# Machine-learning estimates for materials that may not exist

Calculations on Na2In2S3 (C2/c, #15) with ML-r²SCAN yield an elastic modulus c66 of 18 GPa.